Machine-learning estimates, not calculations

Q: What does ML-predicted HSE give for La incorporated on the In sublattice next to N incorporated on the As sublattice in CuAu-I ordered InGaAs2 [#115] (atomically ordered alloy)?
A: The binding energy (positive if bound) for La_In^× + N_As^× -> (La_In-N_As)^× is 0.56 eV.